TiN (Fm-3m) by ML-DFT-PBEsol -> phonon-limited resistivity at 300 K 13.4 μΩ cm
ordered Bi4Sn0.5Ge2.5O12 (No. 82) by ML-r2SCANh -> formation energy -1.56 eV per atom